Formula & Symmetry & Functional & Long-wavelength birefringence \\
\hline
Cs$_{9}$Na$_{9}$Bi$_{2}$P$_{8}$S$_{32}$ & P$\bar{3}$m1 & ML-r2SCAN+rVV10 shifted to the HSE06 gap & 0.031 \\
C$_{4}$F$_{4}$IN$_{3}$ & Cmce & ML-r2SCAN+rVV10 shifted to the HSE06 gap & 0.40 \\